Machine-learning estimates, not calculations

cubic BN, defect pair of a vanadium interstitial and a manganese interstitial by estimated HSE06 hybrid DFT (remark: shallow levels aren't counted) => transition level above valence band (0/-1) 5.43 eV
monoclinic ZrO2 in P21/c, As on Zr's site next to Ta on Zr's site by surrogate HSE06 (remark: shallow levels aren't counted) => transition level above valence band (+2/0) 3.02 eV
cubic ZnTe, nearest-neighbour configuration of Cl at a site normally held by Te and one Al atom in place of a host Zn atom by ML-predicted HSE06 (remark: shallow levels aren't counted) => transition level for +2/0 relative to the VBM 1.31 eV
4H-SiC, Sc replacing a Si atom beside Ag substituting for Si by ML-estimated HSE06 (remark: shallow levels aren't counted) => transition level above valence band (-1/-2) 1.28 eV
HfO2 in Pca21, Mo_Hf-Si_Hf pair by ML-HSE06 (remark: shallow levels aren't counted) => transition level above valence band (-5/-6) 5.78 eV
HfZrO4 in Pc, La on the Zr sublattice and interstitial Li side by side, an ordered alloy by ML-HSE06 (remark: shallow levels aren't counted) => location of ε(+2/+1) above the valence band edge 0.46 eV
silicon, interstitial Cu atom and an interstitial Mn atom side by side by ML-HSE06 (remark: shallow levels aren't counted) => transition level above valence band (+2/+1) 0.52 eV
rhombohedral perovskite LaAlO3, one Sr atom in place of a host Al atom adjacent to the In-on-La substitution by ML-predicted HSE06 (remark: shallow levels aren't counted) => 0/-1 thermodynamic level (from VBM) 0.95 eV
bixbyite In2O3 in Ia-3, Al_In-Ni_i complex by surrogate HSE06 (remark: shallow levels aren't counted) => thermodynamic charge transition level (+2/+1) from the valence band 2.14 eV
α-quartz SiO2, complex of Re replacing a Si atom and a H atom at an interstitial site by ML-estimated HSE06 (remark: shallow levels aren't counted) => E(+1/0) − E_VBM 3.9 eV
sapphire (Al2O3), complex of Be at an Al site and Ni in place of one Al atom by ML-HSE06 (remark: shallow levels aren't counted) => thermodynamic -1/-2 level above the valence band 2.67 eV
wurtzite AlN in P63mc, Mn_Al-Mn_Al complex by ML-HSE06 (remark: shallow levels aren't counted) => +1/0 ionization level above the VBM 1.24 eV
alpha-GaN, nearest-neighbor pair of a Cl_i interstitial and Al substituting for Ga by surrogate HSE06 (remark: shallow levels aren't counted) => energy of the 0/-1 transition above the valence band top 2.53 eV
zinc-blende ZnSe in F-43m, Mo_Zn-N_Se complex by ML-predicted HSE06 (remark: shallow levels aren't counted) => +1/0 level, VBM-referenced 1.2 eV
diamond-cubic Ge, one N atom in an interstitial position next to a vacancy on the Ge sublattice by ML-predicted HSE06 (remark: shallow levels aren't counted) => location of ε(-1/-2) above the valence band edge 0.64 eV
B4 ZnO, S on O's site next to Sn on Zn's site by ML-HSE06 (remark: shallow levels aren't counted) => +1/0 level, VBM-referenced 2.46 eV